Q: What does ML-DFT-HSE06 give for Ca$_4$Mg$_4$Mn$_3$H$_{22}$ (P$\bar{4}$3m, No. 215)?
A: The predicted band gap is 2.15 eV.

Task: estimate the ML-DFT-HSE06 result for CuTi2O2(PO4) (C2).
Answer: predicted band gap 2.10 eV

Q: What does ML-DD-r2SCANH with spin-orbit coupling give for Al$_3$In$_3$As$_2$P$_4$ (Pbcm, No. 57)?
A: The predicted band gap is 1.89 eV.

Task: estimate the ML-DFT-HSE06 result for Ga$_2$YNpZr$_6$ (I$\bar{4}$2m, No. 121).
Answer: predicted band gap 0.00 eV

Task: estimate the ML-GW (G0W0 from r2SCAN) result for HoWO4Cl (C2/m) (remark: 4f levels left out).
Answer: predicted band gap 5.97 eV

Q: What does ML-DFT-HSE06 give for K$_2$NiAl$_{11}$ (P4$_2$/mmc, No. 131)?
A: The predicted band gap is 0.00 eV.

Task: estimate the ML-DFT-HSE06 result for Sr$_7$Tl$_{16}$Zn$_{16}$GeS$_{32}$ (C2/m, No. 12).
Answer: predicted band gap 1.86 eV

Q: What does ML-GW (G0W0 from r2SCAN) give for SiNiH$_{25}$C$_{19}$N$_5$ (P$\bar{1}$, No. 2)?
A: The predicted band gap is 4.07 eV.

Q: What does ML-HSEsol give for Sc$_7$NbW$_{12}$O$_{48}$ (P1, No. 1)?
A: The predicted band gap is 1.15 eV.

Task: estimate the ML-DFT-HSE06 result for LiAgF6 (P-31c).
Answer: predicted band gap 3.36 eV

Task: estimate the ML-DFT-HSE06 result for La2MgNi2PdO8 (P2/m).
Answer: predicted band gap 1.87 eV

Q: What does ML-DFT-HSE06 give for Sr$_2$CdGe$_3$(PO$_4$)$_6$ (Cm, No. 8)?
A: The predicted band gap is 5.86 eV.

Task: estimate the ML-DD-RSH-CAM with spin-orbit coupling result for Cs$_3$CoO$_4$ (P2$_1$3, No. 198).
Answer: predicted band gap 4.96 eV

Task: estimate the ML-DD-RSH-CAM with spin-orbit coupling result for Cs2AgNbSe4 (Fddd, No. 70).
Answer: predicted band gap 3.60 eV

Q: What does ML-DFT-HSE06 give for Bi$_{16}$Al$_{15}$NbO$_{48}$ (P1, No. 1)?
A: The predicted band gap is 1.37 eV.

Task: estimate the ML-DFT-HSE06 result for SrLaScBiAu$_2$ (P4mm, No. 99).
Answer: predicted band gap 0.00 eV

Q: What does ML-DFT-HSE06 give for MnPdLa$_6$ (R$\bar{3}$, No. 148)?
A: The predicted band gap is 0.00 eV.

Q: What does ML-DFT-HSE06 give for BaCd$_7$In$_8$B$_{16}$As$_{32}$ (P4$_2$/nnm, No. 134)?
A: The predicted band gap is 0.54 eV.

Q: What does ML-DFT-HSE06 give for Si2H8N8O6 (P-1)?
A: The predicted band gap is 5.12 eV.

Task: estimate the ML-DFT-HSE06 result for Li$_5$Cu$_5$As$_2$O$_{12}$ (R$\bar{3}$m, No. 166).
Answer: predicted band gap 1.85 eV

Q: What does ML-DFT-HSE06 give for K2SbP (P21/c)?
A: The predicted band gap is 1.32 eV.

Q: What does ML-DFT-HSE06 give for Li$_2$AgTaTe$_4$ (P2/m, No. 10)?
A: The predicted band gap is 0.00 eV.

Task: estimate the ML-DFT-HSE06 result for PbNd2As2Se8 (Cc, No. 9) (remark: 4f levels left out).
Answer: predicted band gap 1.86 eV

Task: estimate the ML-DD-RSH-CAM with spin-orbit coupling result for Cs$_4$Sc$_3$InCu$_3$Sn$_2$Bi$_5$ (C2/c, No. 15).
Answer: predicted band gap 0.65 eV

Task: estimate the ML-DFT-HSE06 result for Sr$_8$AsP$_3$ICl$_3$ (Cc, No. 9).
Answer: predicted band gap 2.28 eV

Q: What does ML-DFT-HSE06 give for Sm$_3$Ta$_3$Te$_2$Se$_4$S$_6$ (Cm, No. 8) (remark: 4f levels left out)?
A: The predicted band gap is 0.79 eV.

Q: What does ML-DFT-HSE06 give for HfIn$_3$Bi$_2$Pd$_{15}$ (P4/mmm, No. 123)?
A: The predicted band gap is 0.00 eV.

Task: estimate the ML-DD-r2SCANH with spin-orbit coupling result for Cs7K3Nb8Ru3O34 (P-1).
Answer: predicted band gap 3.76 eV

Task: estimate the ML-DFT-HSE06 result for Ti$_4$GaSi$_2$GePt$_4$ (P2$_1$/c, No. 14).
Answer: predicted band gap 0.00 eV

Q: What does ML-DFT-HSE06 give for Eu2CoH5 (I4mm)?
A: The predicted band gap is 0.94 eV.

Q: What does ML-DFT-HSE06 give for Na$_2$GeMo$_3$O$_{12}$ (C2/c, No. 15)?
A: The predicted band gap is 4.38 eV.

Task: estimate the ML-DFT-HSE06 result for Ca$_2$PdZn (P2$_1$/m, No. 11).
Answer: predicted band gap 0.00 eV